{"formula": "BiLaO₄", "sg": "Fm3̄c, #226", "xc": "ML-HSE06 hybrid DFT", "high-frequency dielectric constant ε_∞": 4.5}